TaNb4Pt in P21/m
functional: ML-r²SCAN
incompressibility: 205 GPa